SrBiCoNbO6 (100) (Cc); ML-DFT (r2SCAN); E_surf: 0.86 J/m2
face-centered cubic lithium, dilute Se impurity; ML-DFT (r2SCAN); solution energy referenced to the solute's elemental chemical potential: -2.44 eV